The numbers that follow are not calculations or measurements: all are machine-learned estimates of what the specified method would give. Some random noise has been added.

Property: binding energy (separated minus paired, all defects neutral); system: WSe₂ monolayer with the nickel-on-W substitution sitting right next to a vacancy left by a missing Se atom; surrogate HSE value: about 2.20 eV.
Estimated pairing energy (neutral defects, positive if bound) for the phosphorus–zinc complex (P_O–Zn_Ge) in α-quartz GeO2 (surrogate HSE): about 5.22 eV.
Surrogate HSE | an As-on-Zn substitution neighboring a Se vacancy defect in zinc blende ZnSe | pair binding energy (neutral pair from neutral constituents, positive means attraction) | about 2.6 eV
For F at an interstitial site next to vanadium at an interstitial site in ferroelectric orthorhombic HfO₂, the E_bind (positive means attraction) for neutral pair from neutral constituents expected from surrogate HSE is 4.80 eV.
For the binding energy (positive if they attract) (between neutral defects) for P on O's site next to Te on O's site in β-Ga2O3 (C2/m), the surrogate HSE value is -0.2 eV.
Surrogate HSE binding energy (positive if they attract) (between neutral defects) for the vacancy–palladium complex ($\mathrm{V_{O}}$–$\mathrm{Pd_{Si}}$) in sinoite (Si$_{2}$N$_{2}$O): 4.4 eV.
Based on surrogate HSE, the binding energy (positive if they attract) (between neutral defects) for a defect pair of an oxygen-site vacancy and calcium incorporated on the magnesium sublattice (V_O–Ca_Mg) in MgO is estimated at 0.5 eV.
In the surrogate HSE description of a vacancy of O next to interstitial Zn in ZrSiO4 (I41/amd), the binding energy of the complex for neutral defects (isolated defects minus complex) is 2.6 eV.
With surrogate HSE, the binding energy (positive if they attract) (between neutral defects) for Al substituting for Ge adjacent to P substituting for O in α-quartz GeO2 is 1.34 eV.
The short answer is that the surrogate HSE binding energy (positive if they attract) (between neutral defects) for a Pt interstitial paired with a P-for-Zn substitution in wurtzite zinc oxide (P63mc) is 1.5 eV.
The entry for magnesium substituting for W and sulfur substituting for Se on neighbouring sites in WSe₂ monolayer records the surrogate HSE binding energy (drop in energy from two distant neutral defects to one neutral pair) as 0.6 eV.
Surrogate HSE | a bismuth–sulfur defect pair (Bi_O–S_O) in antiferrodistortive SrTiO3 | E_bind (energy cost of separating the pair) for neutral defects | 0.5 eV
In surrogate HSE, the complex binding energy (sum of the two neutral formation energies minus that of the neutral pair) associated with a pair of adjacent defects in WSe₂ monolayer comprising the As_Se substitutional defect and gallium substituting for W is about 1.0 eV.
